| crystal | space group | theory | result |
|---|---|---|---|
| Ge₄PuO₁₀ | I4/mmm | ML-r2SCAN | volume 10.9 A^3/atom |
| N₁₁Zn | Immm | ML-r2SCAN | smallest intraband plasma frequency 0.62 eV |
| Pt₈Sb₃ | R3̄c | ML-r2SCAN | ρλ product along the best axis 22.5 ×10⁻¹⁶ Ω m² |
| FeCrGa₂ | Fm3̄m | ML-PBEsol | energetic preference for ferromagnetism over the lowest-lying alternative ordering 38 meV per magnetic atom |
| Pd₄Os₃Al | P4/mmm | ML-r2SCAN | logarithmic derivative of the magnetic moment with respect to volume 5.79 |
| Y₃Ag₅Bi₂O₁₀ | P2₁2₁2₁ | ML-r2SCAN and r2SCAN+rVV10 | clamped-ion polarisability 44.5 Å³ per formula unit |
| Sr6Y21Rh8N8 | R3m | ML-r2SCAN | stiffness coefficient c44 28.2 GPa |
| OsAl₂ | I4/mmm | ML-r2SCAN | hole-polaron mass m_pol 0.285 m0 |